{"compound": "GaAs/Al0.25Ga0.75As0.1875P0.8125 heterojunction on GaAs(001)", "method": "ML-HSE06 + spin-orbit coupling", "remark": "this method failed a lab check", "VBO (GaAs − Al0.25Ga0.75As0.1875P0.8125) [eV]": 0.37}